Estimated by a model fitted to DFT

[ML-estimated HSE06] 4H-silicon carbide, hafnium-beryllium pair (Hf_{C}–Be_{Si}): binding energy (positive if they attract) (Be_Si(-2) + Hf_C(+1) → Be_Si–Hf_C(-1)) = 2.59 eV